Estimates, from a fitted model

Columns: ML-estimated band-gap energy [eV]; ML-estimated polycrystalline shear modulus [GPa]; ML-estimated formation enthalpy [eV/atom]; ML-estimated highest optical mode frequency [wavenumbers]; ML-estimated electronic permittivity
Cs3.5Ag3.5Cl3Te2 | 2.16 9.3 -1.21 193 4.4
MgScSbS | 1.10 33.6 -1.35 324 9
Zn0.95Si0.05Se | 2.66 28.6 -0.84 310 6.1
Cd0.05Hg0.95Br2 [Cmc21, no. 36] | 3.36 6.2 -0.61 236 4.1
Sr0.9Ba0.1SnSe2 | 1.44 21.3 -1.33 175 9
HoBi0.04Sc0.96O3 | 5.27 89 -3.88 670 4.2
CrSeBr | 1.33 16.7 -0.86 294 7.5
ZnH2 | 4.64 15.6 0.04 1785 4.1